{"formula": "Zr3Sc2Ta15Nb18Ni2", "sg": "#71", "xc": "ML-r2SCAN", "bulk modulus [GPa]": 161}
{"formula": "Mg2HfB6", "sg": "#191", "xc": "ML-r2SCAN+rVV10", "bulk modulus [GPa]": 183}